| Compound | Space group | Method | E<sub>form</sub> [eV per atom] |
|---|---|---|---|
| YZnPdCu | R3m | ML-r2SCAN meta-GGA | -0.51 |
| Y<sub>5</sub>ScAu<sub>6</sub> | Immm | ML-r2SCAN meta-GGA | -0.89 |
| Ba2Ni5In4 | P-62m | ML-r2SCAN meta-GGA | -0.19 |
| BaLi<sub>2</sub>CeGaF<sub>11</sub> | P-1 | ML-r2SCAN meta-GGA | -3.58 |